compound & symmetry & system & theory & remark & result \\
\hline
K6NaCd2Sb3Br6 & I-4 & - & ML-r2SCAN+rVV10 & - & ΔE$_{f}$ -1.32 eV per atom \\
Al$_{3}$Sc(111) on top of orthorhombic perovskite-structured LaScO$_{3}$(010) & - & - & ML-r2SCAN+rVV10 with HSE06 band edges & - & n-type barrier height 2.31 eV \\
AgCu$_{2}$AsO$_{4}$ & P1, triclinic & (1 0 2) surface plane & ML-r2SCAN meta-GGA & - & WF 5.26 eV \\
SbAsSeS$_{2}$ & C2/c, monoclinic & neutral missing Sb atom, Sb-rich regime & ML-r2SCAN meta-GGA & - & E$_{f}$ 1.98 eV \\
crystalline ScNi on amorphous HfSiO4 & - & - & ML-r2SCAN meta-GGA & a learned potential made the glass; this method failed a lab check & effective work function (EWF) 3.79 eV \\
ZnGeAs$_{2}$ & I$\bar{4}$2d, tetragonal & Al incorporated on the Zn sublattice & ML-HSE06 hybrid DFT & further charges may be stable & trap level E$_{t}$ − E$_{v}$ (+1/0) 1.07 eV \\
Sc$_{2}$O$_{3}$ & C2/m, monoclinic & N incorporated on the O sublattice & ML-r2SCAN with HSE06 band edges & further charges may be stable & trap level E$_{t}$ − E$_{v}$ (0/-1) 1.72 eV \\
amorphous SiO2/HfO2 with an oxide layer of 75% Be and 25% Lu & - & - & ML-r2SCAN meta-GGA & a learned potential made the glass; this method failed a lab check; the HfO2 is largely crystalline & change in threshold voltage -0.034 V \\
CaSc$_{4}$Si$_{3}$O$_{13}$ & P6$_{3}$, hexagonal & - & ML-r2SCAN meta-GGA & - & electron effective mass 8.5 m₀ \\
AcAl3N4 & Amm2 & Ni on Al's site & an ML model of the study of a defect (r2SCAN, against HSE06's band edges) & further charges may be stable & mid-gap defect formation energy in the most favourable chemical-potential limit 2.52 eV \\
Cr$_{13}$Cu$_{2}$Ge$_{4}$ & Cmmm, orthorhombic & (0 1 0) surface plane & ML-RPBE & - & RPBE ΔE$_{ads}$(*N) -0.85 eV \\
Cs2RbInF6 & Fm-3m & - & ML-r2SCAN meta-GGA & without LO-TO splitting & highest phonon wavenumber at q = 0 (without LO–TO splitting) 500 cm^-1 \\